Values estimated by a neural network for real and hypothetical materials (not simulated directly).

ML-r2SCAN+rVV10 predicts that Bi2AsS [R-3m] has a D_calc of 8.36 g/cm³.
ML-r2SCAN+rVV10 predicts that C₃CoGe₁₂Te₁₆ [R3m, No. 160] has a maximum local magnetic moment of 1.72 μ_B.
ML-DFT (r2SCAN) predicts that BaCsY2S4 [P2/m] has a quasi-static Q_LSPR (−ε1/ε2) at 633 nm of 0.00.
ML-DFT (r2SCAN) predicts that SrSO3 [P21/m] has a DOS-weighted average phonon frequency ωav of 397 cm-1.
ML-DFT (r2SCAN) gives K₂CeO₃ [Cmmm, No. 65] an electron effective mass for density of states calculations of 37 m0.
ML-DFT (r2SCAN) predicts that Ag₆Sn [R3̄, No. 148] has an absorption cross section per particle volume (C_abs/V) for a small sphere immersed in water, 400 to 700 nm of 20.9 μm²/μm³.
ML-DFT (r2SCAN) predicts that Mg2RuSn2 [C2/m] has an estimated band gap with SOC of 0.00 eV.
ML-r2SCAN, against HSE06's band edges predicts that the point defect Agᵢ in Cd₂GeAs₄ [Pnma, No. 62] has a deepest defect level measured from the nearest band edge of 0.135 eV.
ML-DFT (r2SCAN) gives CaPd₂Zn [Cmcm, No. 63] an unscreened Drude plasma frequency ħω_p of 4.91 eV.
ML-DFT (r2SCAN) predicts that Hf₈CuAu₃ [P4/mmm, No. 123] has an interband imaginary permittivity ε″ at 0.75 eV of 37.8.
ML-r2SCAN+rVV10 gives RuAl (110) on tungsten carbide-structured TaN (101̄0) an equilibrium interfacial distance d0 of 1.87 Å.
ML-DFT (r2SCAN) gives RbLi₆(LuO₃)₂F [Pnma, No. 62] a me* along c of 0.72 m0.
ML-DFT (r2SCAN) predicts that Cr₂As₈C₆N₃ [P2₁/m, No. 11] has a DOS-weighted average phonon frequency ωav of 408 cm-1.
ML-DFT (r2SCAN) gives TiTa₂C₂ [Immm, No. 71] a D(EF) of 0.290 per eV per atom.
ML-DFT (r2SCAN) predicts that Sc₂AuSi [P2₁/m, No. 11] has a L* of 75.7.
ML-r2SCAN+rVV10 predicts that orthorhombic PdSi (011) on a hexagonal YCuO₂ (112̄0) substrate has a smallest cross-interface atomic separation of 1.64 Å.